Surrogate-model predictions

With ML-predicted HSE06, we obtain for a complex of Sb on the C site and Sb replacing a C atom in 3C-SiC (remark: shallow levels aren't counted) a +2/+1 thermodynamic level (from VBM) of 2.19 eV. Calculations on interstitial Be next to interstitial vanadium (V, which isn't a vacancy) in zinc-blende InP [F-43m] with ML-predicted HSE (remark: shallow levels aren't counted) yield a transition level above valence band (+1/0) of 1.27 eV. Calculations on Pt replacing a Si atom beside Cl replacing a Si atom in diamond cubic Si [Fd-3m] with ML-HSE06 (remark: shallow levels aren't counted) yield a transition level above valence band (+1/0) of 0.84 eV. With ML-HSE06, we obtain for the Mo_Ga-S_O complex in β-Ga2O3 [C2/m] (remark: shallow levels aren't counted) a +6/+5 level, VBM-referenced of 0.48 eV. With ML-estimated HSE06, we obtain for a V_S vacancy paired with a Mn_i interstitial in 2H-MoS2 [P63/mmc] (remark: shallow levels aren't counted) a position of the +1/0 level above the VBM of 0.71 eV. With ML-estimated HSE06, we obtain for the Al_W-La_W pair in 2H-WSe2 [P63/mmc] (remark: shallow levels aren't counted) a transition level for +1/0 relative to the VBM of 0.06 eV. With ML-HSE06, we obtain for a complex of Ga substituting for O and a S_O substitution in α-quartz SiO2 (remark: shallow levels aren't counted) a position of the +3/+2 level above the VBM of 1.53 eV. With ML-estimated HSE06, we obtain for the first-neighbour pair formed by the Ge_Hf substitutional defect and one P atom in place of a host Si atom in hafnon, HfSiO4 (remark: shallow levels aren't counted) a ε(+1/-1) above the valence band maximum of 4.46 eV. Calculations on the nearest-neighbour configuration of one Sc atom in place of a host Al atom and interstitial Cr in θ-Al2O3 [C2/m] with estimated HSE06 (remark: shallow levels aren't counted) yield a ε(+2/+1) − E_V of 2.56 eV. Calculations on the first-neighbour pair formed by the P_Hf substitutional defect and Re on the Hf sublattice in ferroelectric orthorhombic HfO2 with estimated HSE06 (remark: shallow levels aren't counted) yield a ε(-4/-5) referenced to the valence band edge of 5.46 eV. With ML-estimated HSE06, we obtain for a complex of a vacant Ge site and Zn occupying one Ge site at nearest-neighbour separation in rutile GeO2 (remark: shallow levels aren't counted) a ε(-1/-2) above the valence band maximum of 1.71 eV. Calculations on the Se_O-V_Mg pair in rock-salt MgO with ML-estimated HSE06 (remark: shallow levels aren't counted) yield a ε(+4/+3) referenced to the valence band edge of 0.41 eV.